Estimated by a model fitted to DFT

We ran surrogate HSE06 on a single C atom replacing Hf with the Ca-on-Hf substitution as its nearest neighbour in monoclinic HfO2 and found that its fixed-charge binding energy for C_Hf(+2) + Ca_Hf(0) → C_Hf–Ca_Hf(+2) is 1.58 eV. We ran estimated HSE06 on the N_O substitutional defect and the W-on-Zr substitution on neighbouring sites in monoclinic ZrO2 and found that its binding energy with the Fermi level at mid-gap is 1.28 eV. We ran estimated HSE06 on the first-neighbour pair formed by H at an interstitial site and the Te_O substitutional defect in cubic Y2O3 (Ia-3) and found that its fixed-charge binding energy for Te_O(0) + H_i(+1) → Te_O–H_i(+1) is 0.49 eV. We ran ML-predicted HSE06 on substitutional Cl on the O site as a nearest neighbour of a single Li interstitial in orthorhombic Si2N2O and found that its binding energy (attraction positive) for Cl_O(-1) + Li_i(+1) → Cl_O–Li_i(0) is 1.44 eV. We ran ML-estimated HSE06 on the O interstitial as a nearest neighbour of one Ag atom in place of a host Zr atom in HfZrO4 (Pc) (an ordered alloy) and found that its energy gain upon Ag_Zr(-1) + O_i(+2) → Ag_Zr–O_i(+1) is 1.5 eV. When a complex of Hf at an In site and P substituting for In in zinc-blende InP is calculated with surrogate HSE06, the binding energy (positive if they attract) (Hf_In(+1) + P_In(+1) → Hf_In–P_In(+2)) is -0.17 eV. When a nearest-neighbor pair of interstitial Na and Si substituting for N in beta-Si3N4 (P63/m) is calculated with estimated HSE06 (remark: shallow levels aren't counted), the transition level above valence band (+2/0) is 2.45 eV. When a complex of Zn in place of one Ga atom and a C atom at an interstitial site in zinc-blende GaSb is calculated with ML-predicted HSE06, the binding energy (positive if they attract) (Zn_Ga(-1) + C_i(+2) → Zn_Ga–C_i(+1)) is 0.79 eV. We ran ML-estimated HSE06 on the nearest-neighbour configuration of interstitial O and one Sr atom in place of a host Ga atom in β-Ga2O3 and found that its energy released by the reaction Sr_Ga(-1) + O_i(+1) → Sr_Ga–O_i(0) is 1.02 eV. We ran ML-predicted r2SCAN on the O_C-V_C pair in the 0 charge state in SiC (3C) and found that its migration barrier is 3.91 eV. When a complex of C at an As site and a Ca_Ga substitution in cubic GaAs is calculated with ML-estimated HSE06, the binding energy with the Fermi level at mid-gap is -0.04 eV. When interstitial Cr beside Ca at a B site in cubic BN is calculated with ML-HSE06, the binding energy when E_F lies at the conduction band's bottom is 0.52 eV. When the Ge_W-Hf_W pair in 2H-WSe2 is calculated with estimated HSE06, the pair binding energy at total charge -2 is 0.01 eV. We ran ML-estimated HSE06 on the first-neighbour pair formed by a single Hf atom replacing Si and a single Al atom replacing Si in zircon, ZrSiO4 and found that its charge-neutral pair binding energy is 0.12 eV. We ran ML-estimated HSE06 on a Zn atom occupying a Ga site beside a Ta atom occupying a Ga site in wurtzite GaN (P63mc) (remark: shallow levels aren't counted) and found that its transition level below conduction band (+1/0) is 0.24 eV. When the nearest-neighbour pair of an interstitial Co atom and interstitial Ni in diamond cubic Si (Fd-3m) is calculated with surrogate HSE06 (remark: shallow levels aren't counted), the +1/0 charge-state transition energy above the VBM is 1.02 eV. When interstitial Be next to interstitial Cu in rutile SnO2 (P42/mnm) is calculated with surrogate HSE06 (remark: shallow levels aren't counted), the thermodynamic +4/+3 level above the valence band is 0.81 eV. When Y migration by the interstitial mechanism in SiO2 (P3221) (α-quartz, charge +1) is calculated with ML-estimated HSE06, the kinetic barrier to long-range diffusion is 0.47 eV. When Mo in place of one In atom beside substitutional Cl on the O sublattice in bixbyite In2O3 is calculated with estimated HSE06 (remark: shallow levels aren't counted), the +4/+3 level relative to the VBM is 1.24 eV. When the nearest-neighbour pair of the Ga-on-Al substitution and Cd substituting for Al in θ-Al2O3 (C2/m) is calculated with ML-HSE06, the binding energy of the -1 complex is 0 eV. We ran ML-HSE06 on a complex of substitutional N on the O site and S at a site normally held by O at nearest-neighbour separation in wurtzite ZnO (P63mc) (remark: shallow levels aren't counted) and found that its +3/+1 ionization level above the VBM is 0.54 eV. We ran ML-r2SCAN on As(i) in charge state -1 in CaF2 (Fm-3m) (fluorite-type) and found that its energy barrier for diffusion (excluding formation) is 0.69 eV. We ran ML-estimated r2SCAN on substitutional Ca on the B sublattice diffusing with a B vacancy [0] in zinc-blende BAs and found that its migration energy is 3.83 eV. We ran ML-HSE06 on La on the Sn sublattice paired with substitutional Si on the O site at nearest-neighbour distance in litharge-type SnO (remark: shallow levels aren't counted) and found that its transition level above valence band (+3/-1) is 0.59 eV.